P-3m1 Ni2In3(0001) on I-42m Zr3GeO8(103), fit 2 by ML-r2SCAN+rVV10 with HSE06 band edges (remark: this method failed a lab check) => n-type barrier height 2.08 eV
NiCu3Au2 (Cmmm), (130) surface by ML-r²SCAN => surface energy 1.43 J/m^2
Y5Ru2O12 (C2/m) by ML-r²SCAN => effective hole mass 8.4 mₑ
amorphous Sn74Zr18Hf8 oxide by ML-r²SCAN (remark: a learned potential made the glass) => static relative permittivity ε_r 16.1
ScAlTe3 (C2/m) by ML-HSE06+D3 => E_form -0.94 eV/atom
TiAl3 on CdZnTe2(001) by ML-r²SCAN => interfacial energy σ 0.97 J/m^2
PbSn0.5Ti0.5O3/LaSc0.5Y0.5O3 on Ba0.5Pb0.5SnO3(001) by an ML model of a dielectric-dependent hybrid+SOC (remark: this method failed a lab check) => barrier height for holes going from PbSn0.5Ti0.5O3 to LaSc0.5Y0.5O3 0.74 eV
a-Al2O3 with a crystalline Hf3TaN4 metal gate by ML-r²SCAN (remark: a learned potential made the glass) => unrelaxed work of adhesion 0.98 J/m^2
MgZr2ScV6N7 (Pmm2) by ML-r²SCAN => estimated bandgap energy 0.00 eV
Ca3Ir8Ti6 (Fmmm) by ML-r²SCAN => Drude plasma energy ħΩ_p 2.72 eV
amorphous Zn45Ag32Al23 oxide by ML-r2SCAN+rVV10 (remark: a learned potential made the glass) => formation energy E_f -1.72 eV/atom
Pd(001) on Al2SiO5(101) by ML-r2SCAN+rVV10 with HSE06 band edges => n-type barrier height 3.40 eV